In place of calculations or measurements, all entries below give a machine-learned model's estimate of what the named method would yield. Some random noise has been added.

The ML-predicted r2SCAN+rVV10 value of the relaxed adhesion energy (work per area to split the interface, minimized over which surface keeps the impurity) for an interface holding 6.5 atoms of N per square nanometre between CuZn(110) and molybdenum disilicide-type WSi2(001) (remark: this method has passed no lab check, and failed one on pairs that react) is 2.6 J/m².
Our ML-predicted HSE06 estimate of the pair stabilization energy (energy saved by combining two neutral defects into a neutral complex) for a single Zn adatom next to an added O atom on top of the layer in monolayer WS2 is about 1.7 eV.
The entry for a complex of C on the Ca sublattice and B substituting for Ca at nearest-neighbour separation in fluorite CaF2 records the ML-predicted HSE06 association energy (energy released on pairing, with all species neutral) as 1.9 eV.
The ML-predicted r2SCAN+rVV10 value of the work of separation after relaxation for ZrO2(210) (polar orthorhombic hafnia structure) covered first with 12.1 atoms of B per square nanometre and then with Au(001) (remark: this method failed a lab check: a work of adhesion's change between two substrates) is 1.64 J/m².
At the ML-predicted r2SCAN+rVV10 level, the work of separation for Mg(0001) in contact with rock salt-type ZrC(001) across an interface containing H at an areal density of 7.4 nm^-2 (remark: this method has passed no lab check, and failed one on pairs that react) is about 1.13 J/m².
For a system consisting of the Sb(0001)/NiGe(011) (MnP structure) boundary decorated with Al at an areal density of 8.4 nm^-2 (remark: this method has passed no lab check, and failed one on pairs that react), the ML-predicted r2SCAN+rVV10 relaxed interfacial work of separation is about 0.8 J/m2.
